Rough figures, taken from calculations and perturbed at random

crystal	system	theory	remark	result
monoclinic hafnia	Li–Ba complex (Li(i)–Ba(Hf))	approximate HSE	at or just beyond a band edge in HSE06	(-3/-1) charge transition level below the CBM -0.16 eV
gallium nitride	Ca–Al complex (Ca(Ga)–Al(Ga))	approximate HSE	-	association energy (energy released on pairing) for Al(Ga)^{0} + Ca(Ga)^{-1} ⇌ (Al(Ga)–Ca(Ga))^{-1} 0.15 eV